Machine-learning estimates, not calculations

Within estimated HSE06, lanthanum in place of one indium atom paired with tin substituting for indium in InGaZnO4 (P2/m) (an ordered alloy) is found to have an energy lowering upon pairing, La_In(0) + Sn_In(+1) → La_In–Sn_In(+1) of 0.05 eV.

Within ML-predicted HSE06, a nitrogen atom at an interstitial site beside yttrium in place of one zirconium atom in HfZrO4 (Pc) (an ordered alloy) is found to have a binding energy of the pair in charge state +1 of 0.55 eV.

Lu at a site normally held by Ga adjacent to Mo on the Ga sublattice in β-Ga2O3 (C2/m) was studied in surrogate HSE06, where its binding energy (positive if they attract) (Lu_Ga(0) + Mo_Ga(0) → Lu_Ga–Mo_Ga(0)) equals 0.06 eV.

Within ML-HSE06, the O interstitial directly beside a single Pd atom replacing Si in silicon is found to have an equilibrium binding energy at mid-gap of 0.57 eV.

A single Sc atom replacing In and one Ta atom in place of a host In atom side by side in c-In2O3 was studied in ML-HSE06, where its binding energy with pair and constituents neutral equals 0.15 eV.

One N atom in place of a host O atom and substitutional C on the Zn site on neighbouring sites in wurtzite ZnO (P63mc) was studied in ML-estimated HSE06, where its binding energy (positive if they attract) (C_Zn(+2) + N_O(+2) → C_Zn–N_O(+4)) equals 1.25 eV.

Ti on Mo's site next to Zn on Mo's site in 2H-MoS2 (P63/mmc) was studied in ML-HSE06, where its binding energy of the complex formed via Ti_Mo(-1) + Zn_Mo(-2) → Ti_Mo–Zn_Mo(-3) equals -0.42 eV.

Within ML-HSE06, a complex of As at a Si site and a F atom at an interstitial site in Si2N2O (Cmc21) is found to have a binding energy (positive if they attract) (Fermi level at the valence band's top) of -0.35 eV.

Within estimated HSE06, interstitial H adjacent to the Ga-on-Si substitution in 3C-SiC is found to have an association energy for Ga_Si(-1) + H_i(+1) → Ga_Si–H_i(0) of 1.15 eV.

Within ML-HSE06, Si on O's site next to interstitial F in monoclinic ZrO2 is found to have a binding energy (Fermi level at the host's own trapped hole's level) of -1.91 eV.

A complex of a beryllium atom at an interstitial site and a F_i interstitial in wurtzite GaN (P63mc) was studied in ML-HSE06, where its binding energy evaluated at the valence band's top equals 0.16 eV.

Be in place of one Al atom next to F replacing an As atom in zinc-blende AlAs was studied in ML-HSE06, where its defect-pair binding energy for Be_Al(-1) + F_As(0) → Be_Al–F_As(-1) equals 0.48 eV.

An extra O atom between lattice sites adjacent to Sr at a site normally held by Y in bixbyite Y2O3 was studied in ML-HSE06, where its charge-conserving binding energy for Sr_Y(-1) + O_i(-2) → Sr_Y–O_i(-3) equals -0.38 eV.

Within ML-predicted HSE06, the Al monovacancy next to Mn on the Al sublattice in wurtzite AlN is found to have a binding energy of the -1 complex of 0.83 eV.

A nearest-neighbor pair of interstitial H and F replacing an O atom in cuprite Cu2O was studied in surrogate HSE06, where its binding energy of the -1 complex equals 0.39 eV.

Within surrogate HSE06, a Hf_Al substitution paired with sulfur in place of one oxygen atom in alpha-Al2O3 (R-3c) is found to have an energy gain upon Hf_Al(+1) + S_O(+2) → Hf_Al–S_O(+3) of -0.54 eV.

Within ML-estimated HSE06, beryllium at a hafnium site paired with silicon in place of one hafnium atom in monoclinic HfO2 is found to have an energy released by the reaction Be_Hf(+1) + Si_Hf(+1) → Be_Hf–Si_Hf(+2) of 1.02 eV.

Within ML-HSE06, K substituting for Ge and a single Ge vacancy on neighbouring sites in alpha-Ge is found to have a binding energy with pair and constituents neutral of 3.77 eV.

Within ML-HSE06, a rhenium atom occupying a boron site paired with a chromium interstitial in c-BN is found to have a complex binding energy, Re_B(+2) + Cr_i(+1) → Re_B–Cr_i(+3) of -0.75 eV.

Within ML-estimated HSE06, the As_Sr-Mg_Sr pair in tetragonal SrTiO3 is found to have a fixed-charge binding energy (q = +1) of 0.15 eV.

Within ML-predicted HSE06, the nearest-neighbour pair of Ga substituting for O and interstitial O in rutile GeO2 is found to have a pair binding energy at total charge +1 of 2.6 eV.

Within estimated HSE06, Ga on Be's site next to K on Be's site in α-BeO is found to have a binding energy (Fermi level at the valence band's top) of -0.33 eV.

A complex of a C interstitial and a Na_i interstitial in α-quartz SiO2 was studied in estimated HSE06, where its binding energy associated with C_i(+2) + Na_i(+1) → C_i–Na_i(+3) equals -1.62 eV.

The Be_Zn-Br_Se complex in cubic ZnSe was studied in ML-predicted HSE06, where its binding energy at E_F = the conduction band's bottom equals 0.1 eV.